Surrogate-model predictions

According to surrogate hybrid DFT (HSE06), a complex of Hf incorporated on the Zn sublattice and Sr incorporated on the Zn sublattice in zinc-blende ZnS (F-43m, no. 216) has a binding energy (positive if they attract) (Hf_Zn(+1) + Sr_Zn(0) → Hf_Zn–Sr_Zn(+1)) of 0.14 eV.
At the ML-hybrid DFT (HSE06) level, a complex of Mo incorporated on the Al sublattice and the Cu interstitial in sapphire (Al2O3) shows a binding energy (positive if they attract) (Mo_Al(+2) + Cu_i(+2) → Mo_Al–Cu_i(+4)) of -1.22 eV.
At the surrogate hybrid DFT (HSE06) level, In on Ga's site next to Zr on Ga's site in zinc-blende GaP (F-43m) shows a binding energy (positive if they attract) (In_Ga(0) + Zr_Ga(+1) → In_Ga–Zr_Ga(+1)) of 0.05 eV.
According to surrogate hybrid DFT (HSE06), B on W's site next to O on S's site in 2H-WS2 (P63/mmc) has a binding energy (positive if they attract) (B_W(-3) + O_S(0) → B_W–O_S(-3)) of 0.07 eV.
At the surrogate hybrid DFT (HSE06) level, a complex of P incorporated on the O sublattice and the N interstitial in m-HfO2 shows a binding energy (positive if they attract) (Fermi level at the conduction band's bottom) of -0.34 eV.
According to ML-estimated hybrid DFT (HSE06), a complex of Ag incorporated on the Si sublattice and Sb incorporated on the Si sublattice in quartz (SiO2) (P3_221, no. 154) has a binding energy (positive if they attract) (Ag_Si(-3) + Sb_Si(-1) → Ag_Si–Sb_Si(-4)) of -1.08 eV.
According to estimated hybrid DFT (HSE06), a complex of Te incorporated on the O sublattice and the Ni interstitial in MgO (Fm-3m, no. 225) has a binding energy (positive if they attract) (Te_O(0) + Ni_i(0) → Te_O–Ni_i(0)) of 0.55 eV.
According to estimated hybrid DFT (HSE06), Ge on Zr's site next to P on Zr's site in monoclinic ZrO2 (P21/c) has a binding energy (positive if they attract) (between neutral defects) of 1.04 eV.
At the ML-estimated hybrid DFT (HSE06) level, a complex of C incorporated on the O sublattice and Ti incorporated on the Zn sublattice in wurtzite ZnO shows a binding energy (positive if they attract) (C_O(-1) + Ti_Zn(+1) → C_O–Ti_Zn(0)) of 1.64 eV.
At the ML-estimated hybrid DFT (HSE06) level, a complex of Mg incorporated on the Al sublattice and Sc incorporated on the Al sublattice in wurtzite AlN (P6_3mc, no. 186) shows a binding energy (positive if they attract) (between neutral defects) of 0.04 eV.
At the ML-estimated hybrid DFT (HSE06) level, a complex of Fe incorporated on the In sublattice and Hf incorporated on the In sublattice in InGaZnO4 (P2/m, no. 10) (chemically ordered alloy) shows a binding energy (positive if they attract) (Fermi level at the valence band's top) of -0.15 eV.
According to estimated hybrid DFT (HSE06), a complex of Sn incorporated on the Ca sublattice and Ti incorporated on the Ca sublattice in alpha-CaF2 has a binding energy (positive if they attract) (Sn_Ca(0) + Ti_Ca(0) → Sn_Ca–Ti_Ca(0)) of 0.58 eV.